{"compound": "Au4Ga8Y6Li", "space_group": "Fm-3m", "method": "ML-r²SCAN", "shear modulus of elasticity [GPa]": 44.5}
{"compound": "amorphous In2Zn2O5 on monolayer WSe2", "method": "ML-r2SCAN with hybrid band edges", "remark": "a learned potential made the glass; this method failed a lab check", "E_c(insulator) - E_c(semiconductor) [eV]": -1.20}
{"compound": "a-(SiO2)0.684(MgO)0.246(Li2O)0.07", "method": "ML-r²SCAN", "remark": "a learned potential made the glass", "ε_s": 5.70}
{"compound": "Cu", "space_group": "Fm-3m", "system": "Ru in dilute solid solution", "method": "ML-r²SCAN", "solution energy relative to the elemental solute [eV]": 1.06}
{"compound": "a-Ge19Sb18Te4Se59 (at.%)", "method": "ML-r2SCAN+D3", "remark": "a learned potential made the glass", "energy of formation [eV per atom]": -0.17}
{"compound": "amorphous SiO2/HfO2 with an oxide layer of 75% La and 25% Tl", "method": "ML-r²SCAN", "remark": "a learned potential made the glass; this method failed a lab check; the HfO2 is largely crystalline", "threshold voltage shift [V]": -0.785}
{"compound": "La3In", "space_group": "P63/mmc", "method": "ML-r²SCAN", "bulk elastic modulus [GPa]": 36.0}
{"compound": "NaCu(SO4)F", "space_group": "C2/c", "method": "ML-r²SCAN", "valence-band hole effective mass [mₑ]": 10.1}